Surrogate-model predictions

Compound & Space group & System & Functional & Migration barrier [eV] \\
\hline
polar orthorhombic HfO$_{2}$ & Pca2$_{1}$ & interstitial Bi diffusion, singly positive & ML-estimated r2SCAN & 1.57 \\
monoclinic ZrO$_{2}$ & P2$_{1}$/c & interstitial Al diffusion, singly positive & surrogate r2SCAN & 2.51 \\